Surrogate-model predictions

We ran estimated r²SCAN+rVV10 on Cmcm FeAl6(001) on I-42m Cu2HgSiTe4(103) (remark: this method failed a lab check: work of separation) and found that its interfacial work of separation is 1.5 J/m².